ML-r2SCAN+D3 predicts that non-crystalline Ge₁₀As₆₈S₂₂ (at.%) (remark: a learned potential made the glass) has a formation energy per atom of 0.03 eV atom⁻¹.
ML-r2SCAN+rVV10 with HSE06 band edges gives a Fe monovacancy in monoclinic BaHfAl₂Fe₂Co₂Se₁₁ (Cc, No. 9) (remark: further charges may be stable) a (0/−) defect level above the top of the valence band of 0.78 eV.
ML-r2SCAN+U predicts that Cu4SiO6 (C222) has a bulk elastic modulus of 125 GPa.
ML-r2SCAN with HSE06 band edges gives a Ta dopant on an Al site in cubic Mg₃Al₂Si₃O₁₂ (Ia3̄d, No. 230) (defect formation energy minimized over growth conditions) (remark: further charges may be stable) a formation energy with the Fermi level at midgap of 0.14 eV.